ML-DFT-r2SCAN predicts that tetragonal GaTiSc2C (space group No. 123) has a K0 of 122 GPa.